tetragonal LaVB6O13 in I-4, tetragonal by ML-r2SCAN → mh* 7.4 m_e
CaAgBiO3 in P21/m by ML-r2SCAN+rVV10 → mh* 2.30 m_e
triclinic C17H18N2O3 in P-1, triclinic by ML-r2SCAN+rVV10 → mh* 10.0 m_e
cubic RaSiF6 in F-43m, cubic by ML-r2SCAN → mh* 8.0 m_e
La6Mg3Cr4InO22 in C2 by ML-r2SCAN+U → mh* 8.7 m_e
orthorhombic trisodium vanadate in Pnma, orthorhombic by ML-r2SCAN → mh* 8.8 m_e
Ba4GeP4 in P-43n by ML-r2SCAN → mh* 1.44 m_e
triclinic Rb2AgEuF6 in P-1, triclinic by ML-r2SCAN → mh* 3.5 m_e